Neural-network predictions for known or invented materials

According to ML-r²SCAN, MgSiO3 (R-3) (temperature: 300) has an average lattice thermal conductivity κL at 300 K without isotope scattering (Boltzmann transport equation, r2SCAN) of 26.4 W/(m K).